Estimated by a model fitted to DFT

bcc Nb(111)/cubic C(100) stack by surrogate r²SCAN+rVV10 (remark: this method failed a lab check: work of separation) -> work of separation per unit area 5.52 J/m^2
cubic PbSe(100)/orthorhombic Ba2PdF6(100) stack by surrogate r²SCAN+rVV10 -> work of separation per unit area 0.75 J/m^2
I41/amd Zr9S2(001) on Fm-3m Rh(100) by surrogate r²SCAN+rVV10 -> work of separation per unit area 5.44 J/m^2
orthorhombic ScSi(001)/bcc Nb(110) stack by surrogate r²SCAN+rVV10 -> work of separation per unit area 3 J/m^2
orthorhombic ZrTe5(010)/NaCl-type HoN(100) stack by surrogate r²SCAN+rVV10 (remark: this method failed a lab check: work of separation) -> work of separation per unit area 0.41 J/m^2
tetragonal Mo3B2(100)/hexagonal Ho(10-10) stack by surrogate r²SCAN+rVV10 -> work of separation per unit area 4.1 J/m^2
β-Mo2N(100)/hexagonal WSe2(0001) stack by surrogate r²SCAN+rVV10 (remark: this method failed a lab check: work of separation) -> work of separation per unit area 0.93 J/m^2
fcc Pd(110)/tetragonal Na2HgO2(110) stack by surrogate r²SCAN+rVV10 (remark: this method failed a lab check: work of separation) -> work of separation per unit area 1.33 J/m^2
β′-TaRu(101)/cubic LaRh2(110) stack by surrogate r²SCAN+rVV10 -> work of separation per unit area 4.1 J/m^2
cubic Fe(110)/tetragonal MnIr(101) stack by surrogate r²SCAN+rVV10 -> work of separation per unit area 4.78 J/m^2
hexagonal TaB2(10-12)/orthorhombic YGe3(010) stack by surrogate r²SCAN+rVV10 -> work of separation per unit area 3.28 J/m^2
L12 VIr3(100)/chalcopyrite CaGeN2(001) stack by surrogate r²SCAN+rVV10 (remark: this method failed a lab check: work of separation) -> work of separation per unit area 3.8 J/m^2
P4/mmm Ba2Nb5O9(001) on Pm-3m TbHg(100) by surrogate r²SCAN+rVV10 -> work of separation per unit area 2.23 J/m^2
β-Mo2N(101)/cubic TaN(100) stack by surrogate r²SCAN+rVV10 -> work of separation per unit area 4.03 J/m^2
β-Ta2N(10-10)/cubic BaS(100) stack by surrogate r²SCAN+rVV10 (remark: this method failed a lab check: work of separation) -> work of separation per unit area 1.37 J/m^2
orthorhombic AlInN2(100) [wurtzite (11-20)]/tetragonal Cu2HgGeS4(001) stack by surrogate r²SCAN+rVV10 -> work of separation per unit area 1.28 J/m^2
orthorhombic Zr3AlN(021)/orthorhombic V3B4(001) stack by surrogate r²SCAN+rVV10 -> work of separation per unit area 4.59 J/m^2
cubic V3Sn(100)/M-LiTa3O8(010) stack by surrogate r²SCAN+rVV10 (remark: this method failed a lab check: work of separation) -> work of separation per unit area 2.14 J/m^2
cubic Ge(111)/hexagonal Nd2O3(0001) stack by surrogate r²SCAN+rVV10 -> work of separation per unit area 0.72 J/m^2
Pm-3m ScAl3(100) on Cmcm V2B3(010) by surrogate r²SCAN+rVV10 -> work of separation per unit area 5.07 J/m^2
tetragonal LiOH(001)/ε-ZnO2H2(001) stack by surrogate r²SCAN+rVV10 -> work of separation per unit area 0.73 J/m^2
antiperovskite Ti3AlC(100)/cubic antiperovskite Ca3PN(100) stack by surrogate r²SCAN+rVV10 (remark: this method failed a lab check: work of separation) -> work of separation per unit area 1.61 J/m^2
monoclinic NbSb2(20-1)/CsCl-type TmTl(110) stack by surrogate r²SCAN+rVV10 -> work of separation per unit area 1.81 J/m^2
hexagonal Be(0001)/cubic PbTiO3(100) stack by surrogate r²SCAN+rVV10 (remark: this method failed a lab check: work of separation) -> work of separation per unit area 1.27 J/m^2